La3ZnAl10 (Pmmm)
functional: ML-r²SCAN
lowest plasmon frequency: 13.4 eV